Estimates for ideal, clean interfaces

* TlI(010) deposited on CaSb2O6(10-11): ML-estimated r²SCAN+rVV10 W_sep 0.4 J m-2